These calculated values have been blurred a little, so none is exact

[approximate HSE06] zinc-blende GaAs [F-43m], Mg atom occupying a Ga site paired with a Ga vacancy (remark: Mg_Ga–v_Ga can rearrange into a lower defect): -3/-4 level, VBM-referenced = 0.56 eV
[approximate HSE06] alpha-Al2O3 [R-3c], Hf at an Al site next to substitutional Hf on the Al sublattice: ε(+2/+1) above the valence band maximum = 5.49 eV